Calculated results with some random noise added

| Compound | Space group | System | Method | Remark | Result |
|---|---|---|---|---|---|
| GaN | P63mc | interstitial Na diffusion, wurtzite, charge +1 | approximate r2SCAN | - | rate-limiting migration barrier (along [0 0 1]) 2.87 eV |
| ZnSe | F-43m | diffusing Pt interstitials in the 0 charge state, zinc-blende | approximate HSE06 | - | migration barrier (in all three dimensions) 0.59 eV |
| WSe2 | - | Cl_int in the -1 charge state, bulk 2H | approximate HSE06 | r2SCAN's barrier changed by -0.29 eV from the smaller supercell to the larger, so it may not be converged in the cell's size | rate-limiting migration barrier (within the (0 0 1) plane) 1.78 eV |
| germanium | - | interstitial Ar atoms, q = 0 | approximate r2SCAN | - | long-range migration barrier (in all three dimensions) 1.94 eV |
| Al2O3 | C2/m | Fe migration by the interstitial mechanism, θ-phase, charge +1, unpaired electrons: 3 | approximate HSE06 | - | activation energy for migration (along [0 1 0]) 0.02 eV |
| zinc-blende ZnS | - | Ti_Zn–V_Zn pair in charge state 0 | approximate r2SCAN | - | migration barrier (in all three dimensions) 1.17 eV |
| SnO | - | +1 state of interstitially diffusing Co, tetragonal, unpaired electrons: 2 | approximate HSE06 | - | migration energy (within the (0 0 1) plane) 0.54 eV |
| BeO | - | Li(Be) diffusing via V(Be) [-3], wurtzite | approximate r2SCAN | The guest and the vacancy have formal charges of one sign, so they may repel, and be kept together only by the definition | activation energy for migration (within the (0 0 1) plane) 1.53 eV |
| anatase TiO2 | - | H interstitial, q = +1 | approximate r2SCAN | - | migration barrier (within the (0 0 1) plane) 1.03 eV |
| MoS2 | P63/mmc | N hopping via vacancies, bulk 2H, on S's site, paired with a vacancy of S, charge +1 | approximate HSE06 | In r2SCAN, at the highest saddle, a mostly empty level lies below the host's valence edge, so the defect may not quite hold this charge there | rate-limiting migration barrier (within the (0 0 1) plane) 3.27 eV |
| LiTaO3 | - | interstitially diffusing Mo, q = +2, rhombohedral, unpaired electrons: 2 | approximate r2SCAN | - | energy barrier for diffusion (excluding formation) (in all three dimensions) 3.15 eV |
| Si | Fd-3m | vacancy-assisted Bi on Si sites (with V_Si) in the +1 charge state, diamond-cubic | approximate r2SCAN | r2SCAN's barrier changed by -0.30 eV from the smaller supercell to the larger, so it may not be converged in the cell's size; In r2SCAN, at the lowest form, the triplet lies only +0.11 eV from the closed shell before it relaxes, and it has a path only in the smaller cell | long-range migration barrier (in all three dimensions) 1.4 eV |
| InGaAs2 | P-4m2 | migration of interstitial phosphorus, ordered zinc-blende, charge +1 | approximate r2SCAN | - | rate-limiting migration barrier (within the (0 0 1) plane) 0.25 eV |
| SrTiO3 | I4/mcm | Cr_i carrying total charge +2, tetragonal, unpaired electrons: 4 | approximate HSE06 | The search reached its limit of time before it had tried every likely hop, so a lower path is likelier than usual; The lowest form's or the saddle's largest moves, in the smaller cell and then in HSE06, add up to over 0.8 Å, so HSE06's value is less sure | hopping barrier for long-range diffusion (in all three dimensions) 2.66 eV |
| 3C-SiC | - | Ca_int in the +2 charge state | approximate r2SCAN | - | migration energy (in all three dimensions) 1.46 eV |
| ZnTe | - | Pt_i with charge 0, zinc-blende | approximate r2SCAN | - | migration barrier (in all three dimensions) 0.63 eV |
| polar orthorhombic HfO2 | - | H_i, q = -1 | approximate r2SCAN | - | migration barrier (along [1 0 0]) 0.54 eV |
| Rh | - | Rh-site Ta with an adjacent Rh vacancy, fcc | approximate r2SCAN | - | hopping barrier for long-range diffusion (in all three dimensions) 1.89 eV |
| Y2O3 | Ia-3 | +3 state of the interstitial La atom, bixbyite | approximate HSE06 | - | rate-limiting migration barrier (in all three dimensions) 2.49 eV |
| ZrN | - | S_N with a neighbouring V_N, rock-salt | approximate r2SCAN | - | migration barrier (in all three dimensions) 3.52 eV |
| BN | - | +1 state of P in interstitial configuration, zinc-blende | approximate r2SCAN | At the highest saddle the closed shell isn't the lowest electronic state | migration energy (in all three dimensions) 3.84 eV |
| YF3 | - | diffusing Sb interstitials, q = +3, orthorhombic | approximate r2SCAN | - | activation energy for migration (along [0 1 0]) 1.08 eV |
| AlAs | F-43m | S on interstitial sites in charge state 0, zinc-blende | approximate r2SCAN | - | migration enthalpy (in all three dimensions) 0.92 eV |
| WC-type TaN | - | Cr_Ta + V_Ta complex | approximate r2SCAN | - | kinetic barrier to long-range diffusion (within the (0 0 1) plane) 3.3 eV |